| Crystal | Symmetry | Case | Theory | Remark | Ionization potential (IP) [eV] |
|---|---|---|---|---|---|
| In$_2$TeS$_5$ | #14 | (101)-oriented surface | ML-r²SCAN+rVV10 | - | 6.01 |
| Sr$_4$Hf$_3$O$_{10}$ | #139 | (001)-oriented surface | ML-r²SCAN | - | 4.52 |
| CSi | #186 | (10-10)-oriented surface | ML-r²SCAN | - | 5.24 |
| Mn2Br3F13 | P-1 | (1-11) surface | ML-r²SCAN | - | 8.28 |
| NaSrSi3P3O12 | P21 | (10-1) surface | ML-r²SCAN | - | 5.73 |
| NbLaO$_4$ | #141 | (101)-oriented surface | ML-r²SCAN+rVV10 | - | 5.73 |
| LaHoI4Br2 | C2 | (001) surface | ML-r²SCAN | 4f levels left out | 7.06 |
| Fe$_3$WN$_4$ | #31 | (010)-oriented surface | ML-r²SCAN+rVV10 | - | 4.30 |
| NaHf$_2$N$_3$ | #12 | (131)-oriented surface | ML-r²SCAN | - | 4.01 |
| Cu2Hg3Ga2S2I6 | P-1 | (001) surface | ML-r²SCAN | - | 5.60 |
| LaMg$_3$N$_3$ | #187 | (10-11)-oriented surface | ML-r²SCAN | - | 2.93 |
| MgBe$_3$Se$_4$ | #215 | (211)-oriented surface | ML-r²SCAN | - | 6.10 |
| KHfSe$_2$F | #11 | (100)-oriented surface | ML-r²SCAN+rVV10 | - | 4.43 |
| BaBe$_2$WN$_4$ | #159 | (10-10)-oriented surface | ML-r²SCAN+rVV10 | - | 3.81 |
| TlAlSi$_2$O$_6$ | #15 | (110)-oriented surface | ML-r²SCAN+rVV10 | - | 6.76 |
| Ba$_2$CaB$_2$N$_4$ | #166 | (0001)-oriented surface | ML-r²SCAN | - | 2.14 |